Estimates for ideal, clean interfaces

We ran ML-predicted r2SCAN+rVV10 on Fm-3m Rb2Se(111) on Fm-3m Li2O(111) and found that its ideal work of separation (W_sep) is 0.2 J/m2.

We ran ML-predicted r2SCAN+rVV10 on Pbcn FeAl3Si2(100) on Fm-3m Ir(110) and found that its ideal work of separation (W_sep) is 5 J/m2.